The (211) surface of La2Al3Sn3 in Pmmm was studied in ML-r2SCAN, where its surface energy σ equals 0.7 J/m2.

The (110) facet of SrAgLaCu2GaSi3 in Ama2, #40 was studied in ML-r2SCAN, where its surface energy σ equals 1.1 J/m2.